# Estimates from a network trained on simulations for materials that may not exist (not calculations)

Formula, Space group, Method, Transverse sound speed [km/s]
zirconium palladium antimonide (ZrPd3Sb2), No. 164, ML-DFT (r2SCAN), 1.62
Mg2(BiO3)F, C2/m, ML-DFT (r2SCAN), 2.63
manganese copper sulfide (Mn8CuS7), No. 225, ML-DFT (r2SCAN), 2.95
palladium gold sulfide (Pd4AuS), No. 15, ML-DFT (r2SCAN), 1.57
yttrium titanium aluminum carbide (Y2TiAlC), No. 123, ML-DFT (r2SCAN), 4.18
C1 Ca1 Co2 Hf1 Sn2, No. 8, ML-DFT (r2SCAN), 2.41
lithium zirconium telluride (LiZrTe2), No. 164, ML-DFT (r2SCAN), 2.25
Y-Pd-Sn compound YPd4Sn6, No. 121, ML-DFT (r2SCAN), 1.57
Zn-Au-Al compound Zn2Au8Al, No. 11, ML-DFT (r2SCAN), 1.22
magnesium thorium selenide (MgThSe3), No. 63, ML-DFT (r2SCAN), 2.24
As2 Hf3 N2 Nb1, No. 156, ML-DFT (r2SCAN), 3.26
La-Y-In compound La6YIn2, No. 12, ML-DFT (r2SCAN), 1.67
zircon-type TmAsO4, -, ML-DFT (r2SCAN), 3.14
Zr-Os-Al compound ZrOsAl, No. 38, ML-DFT (r2SCAN), 2.95
Dy3Ru4Pt3Rh13, P63/mmc, ML-DFT (r2SCAN), 2.64
Na2Al2Te3S, Cm, ML-r2SCAN+rVV10, 1.65